Machine-learning estimates, not calculations

compound & symmetry & system & theory & remark & result \\
\hline
rhombohedral LaAlO3 & - & complex of a Sn_Al substitution and a Cu_i interstitial & ML-estimated HSE06 & shallow levels aren't counted & ε(0/-1) referenced to the valence band edge 5.04 eV \\
zinc-blende ZnS & F-43m & interstitial F next to interstitial Zn & estimated HSE06 & - & pair binding energy (F_i(-1) + Zn_i(0) → F_i–Zn_i(-1)) 0.34 eV \\
monoclinic ZrO2 & - & N_O substitutional defect in the first coordination shell of an extra N atom between lattice sites & ML-estimated HSE06 & shallow levels aren't counted & transition level above valence band (+4/+2) 1.35 eV \\
InGaZnO4 & P2/m & Ga_Zn-W_In complex, an ordered alloy & ML-estimated HSE06 & - & binding energy in the neutral charge state -0.35 eV \\
TiO2 & - & F atom at an interstitial site with charge -1, rutile & ML-HSE06 & - & migration barrier 0.58 eV \\
4H-SiC & - & Cl_C-N_C complex & surrogate HSE06 & - & binding energy with the Fermi level at the conduction band's bottom 0.82 eV \\
wurtzite GaN & - & Si-on-Ga substitution with an extra Li atom between lattice sites as its nearest neighbour & ML-estimated HSE06 & - & charge-neutral pair binding energy -0.5 eV \\
ceria (CeO2) & Fm-3m & Ca at a Ce site paired with a Ga_Ce substitution & ML-predicted HSE06 & - & energy released by the reaction Ca_Ce(0) + Ga_Ce(0) → Ca_Ce–Ga_Ce(0) 1.01 eV \\
bulk 2H-MoS2 & - & complex of copper on the molybdenum site and yttrium at a molybdenum site & ML-predicted HSE06 & - & equilibrium binding energy at the valence band's top 0.83 eV \\
diamond cubic Si & Fd-3m & nearest-neighbor pair of an extra, interstitial silicon atom and a Ni_i interstitial & ML-predicted HSE06 & - & binding energy (positive if they attract) (between neutral defects) 0.79 eV \\
zircon-type HfSiO$_{4}$ & - & pair made of Y on the Hf site and vanadium at an interstitial site & ML-predicted HSE & - & binding energy (positive if they attract) (Y_Hf(-1) + vanadium_i(+1) → Y_Hf–vanadium_i(0)) 0.65 eV \\
CuAu-I ordered InGaAs2 & - & nearest-neighbour pair of an extra Cr atom between lattice sites and Mg occupying one Ga site, an ordered alloy & ML-estimated HSE06 & shallow levels aren't counted & transition level above valence band (+1/0) 0.45 eV \\
Y2O3 & Ia-3 & interstitial Se atom, q = 0, bixbyite & ML-HSE06 & - & diffusion barrier 1.19 eV \\
GaP & F-43m & W interstitial in charge state +3, zinc-blende & ML-estimated r2SCAN & - & migration energy 1.53 eV \\
wurtzite BeO & - & nearest-neighbor pair of Li substituting for Be and a Ba atom occupying a Be site & ML-estimated HSE06 & - & binding energy (positive if they attract) (between neutral defects) 1.55 eV \\
baddeleyite-type HfO2 & - & interstitial Li beside a Cu_i interstitial & surrogate HSE06 & shallow levels aren't counted & transition level above valence band (0/-2) 5.6 eV \\
wurtzite ZnO & P63mc & N occupying one O site with the Hf_Zn substitutional defect as its nearest neighbour & ML-predicted HSE06 & - & binding energy with pair and constituents neutral 2.59 eV \\
rutile GeO2 & P42/mnm & F at an interstitial site next to Br on the O sublattice & ML-predicted HSE06 & - & binding energy when E_F lies at the valence band's top 0.54 eV \\
tetragonal SrTiO3 & - & Na_Ti-P_Ti pair & estimated HSE06 & - & neutral binding energy 3.5 eV \\
alpha-Al2O3 & R-3c & nearest-neighbor pair of a C interstitial and Mn substituting for Al & estimated HSE06 & - & binding energy (Fermi level at the conduction band's bottom) -0.29 eV \\
β-Si3N4 & P63/m & Ge-on-Si substitution next to an interstitial Li atom & ML-estimated HSE06 & - & binding energy of the neutral pair 0.77 eV \\
cubic diamond (C) & - & B atom occupying a C site paired with a Ni_i interstitial & ML-predicted HSE06 & - & binding energy with the Fermi level at the conduction band's bottom -0.42 eV \\
w-AlN & - & interstitial Cr next to interstitial Na & ML-HSE06 & shallow levels aren't counted & (+2/+1) level measured from the valence band maximum 3.15 eV \\
low quartz (SiO2) & - & Te_O substitution beside F at an O site & surrogate HSE06 & shallow levels aren't counted & location of ε(+2/+1) above the valence band edge 0.81 eV \\